Machine-learning estimates for materials that may not exist (not simulated directly)

ZrNb3O6 [R-3], (21-34) surface, from the bulk band edges by ML-r²SCAN => valence band maximum below the vacuum level 3.79 eV
BaAuSnF7 [Pc] by ML-r²SCAN => estimated band-gap energy 1.71 eV